Machine-learning estimates, not calculations

Crystal & Symmetry & Case & Functional & Remark & Result \\
\hline
zinc-blende InP & F-43m & nearest-neighbor pair of a Ga_P substitution and substitutional gallium on the indium sublattice & ML-predicted HSE06 & shallow levels aren't counted & +2/+1 thermodynamic level below the CBM 1.22 eV \\
polar orthorhombic HfO2 & - & Li substituting for Hf paired with a N atom occupying an O site & ML-predicted HSE06 & shallow levels aren't counted & CBM-referenced depth of ε(+4/+2) 4.72 eV \\
periclase (MgO) & - & Hf on Mg's site next to interstitial O & ML-HSE06 & - & complex binding energy with E_F at mid-gap 0.09 eV \\
4H-SiC & - & In_C-Sn_C pair & estimated HSE06 & - & binding energy of the +2 complex 0.64 eV \\
c-Si & - & Pt on Si's site next to interstitial Ni & ML-estimated HSE06 & - & binding energy for all-neutral constituents 0.53 eV \\
hexagonal La2O3 & - & complex of nitrogen in place of one oxygen atom and an extra, interstitial iron atom & ML-predicted HSE06 & - & binding energy with the Fermi level at mid-gap 1.01 eV \\
anatase TiO2 & - & Sc in place of one Ti atom next to a Fe atom at an interstitial site & ML-predicted HSE06 & shallow levels aren't counted & transition level below conduction band (+3/+2) 2.99 eV \\
In2O3 & Ia-3 & W_i(+4), bixbyite & ML-HSE06 & - & hopping barrier for long-range diffusion 1.63 eV \\
TiSi2 & Fddd & Si-site Sn with an adjacent Si vacancy, C54 & surrogate r2SCAN & - & long-range migration barrier 1.14 eV \\
diamond & - & nearest-neighbour pair of one Li atom in an interstitial position and one Pd atom in place of a host C atom & ML-estimated HSE06 & shallow levels aren't counted & +1/0 thermodynamic level below the CBM 3.64 eV \\
zinc-blende CdTe & - & complex of an extra Na atom between lattice sites and Br at a site normally held by Te at nearest-neighbour separation & ML-HSE06 & - & neutral binding energy -0.02 eV \\
HfZrO4 & Pc & Cu migration by the interstitial mechanism, ordered ferroelectric, charge 0 & estimated HSE06 & - & diffusion barrier 1.37 eV \\
Cu2O & - & Ge_int with charge +4, cuprite & surrogate r2SCAN & - & energy barrier for diffusion (excluding formation) 0.89 eV \\
bulk 2H-WSe2 & - & Mg substituting for W immediately neighbouring a single In atom replacing W & surrogate HSE06 & - & binding energy when E_F lies at the conduction band's bottom -1.51 eV \\
wurtzite GaN & - & F at an interstitial site directly beside one C atom in place of a host Ga atom & ML-predicted HSE06 & - & binding energy for C_Ga(+1) + F_i(-1) → C_Ga–F_i(0) 1.48 eV \\
β-Ga2O3 & - & Li on the Ga site paired with a N atom at an interstitial site & ML-HSE06 & shallow levels aren't counted & thermodynamic 0/-1 level above the valence band 2.33 eV \\
α-Al2O3 & - & substitutional Fe on the Al sublattice paired with Sb on the Al site & ML-HSE06 & - & energy gain upon Fe_Al(+1) + Sb_Al(+2) → Fe_Al–Sb_Al(+3) -0.76 eV \\
orthorhombic Si2N2O & - & one N atom in place of a host O atom and Ge at a site normally held by Si side by side & surrogate HSE06 & - & binding energy associated with Ge_Si(0) + N_O(+1) + h⁺ → Ge_Si–N_O(+2) 0.19 eV \\
InGaZnO4 & P2/m & Li on In's site next to Na on Zn's site, an ordered alloy & ML-HSE06 & shallow levels aren't counted & transition level above valence band (-1/-2) 1.2 eV \\
tetragonal SnO & - & Ge substituting for Sn next to N replacing an O atom & ML-predicted HSE06 & - & binding energy for all-neutral constituents 0.21 eV \\
bulk 2H-MoS2 & - & Cl at an interstitial site as a nearest neighbour of the O-on-S substitution & estimated HSE06 & - & binding energy (attraction positive) for O_S(0) + Cl_i(0) → O_S–Cl_i(0) 0.61 eV \\
β-Si3N4 & - & Li_Si substitution paired with Lu replacing a Si atom & ML-HSE06 & - & binding energy in the neutral charge state 1.65 eV \\
monoclinic ZrO2 & P21/c & P replacing an O atom next to a W atom occupying a Zr site & ML-estimated HSE06 & shallow levels aren't counted & ε(+7/+5) referenced to the valence band edge 1.83 eV \\
cubic Y2O3 & - & nearest-neighbour configuration of the Y vacancy and the Zn-on-Y substitution & surrogate HSE06 & shallow levels aren't counted & -1/-2 level below the conduction band minimum 3.48 eV \\
α-quartz SiO2 & - & Si occupying one O site as a nearest neighbour of F at an interstitial site & surrogate HSE06 & - & pair binding energy for a Fermi level at the conduction band's bottom -0.22 eV \\
hexagonal BN & - & Ga on B's site next to interstitial K & ML-HSE06 & shallow levels aren't counted & +1/-1 level, VBM-referenced 3.78 eV \\
In0.5Ga0.5As, with In and Ga in alternate (001) planes (the real alloy is mostly random) & - & As vacancy beside an O atom occupying an As site & surrogate HSE06 & shallow levels aren't counted & +2/0 ionization level above the VBM 0.5 eV \\
YOF & R-3m & As_int, q = -1, rhombohedral & ML-estimated r2SCAN & - & migration barrier 1.23 eV \\
rhombohedral perovskite LaAlO3 & - & Nb substituting for Al paired with substitutional Zn on the Al site at nearest-neighbour distance & surrogate HSE06 & - & binding energy of the +3 complex -0.04 eV \\
zinc-blende BAs & - & single Cl atom replacing As immediately neighbouring Br substituting for As & ML-HSE06 & - & binding energy evaluated at the conduction band's bottom 0.64 eV \\
wurtzite AlN & - & extra Fe atom between lattice sites next to an interstitial H atom & ML-estimated HSE06 & shallow levels aren't counted & location of ε(+3/+2) above the valence band edge 0.56 eV \\
bixbyite Sc2O3 & - & interstitial Zr atoms with charge +2 & ML-predicted HSE06 & - & migration energy 2.22 eV \\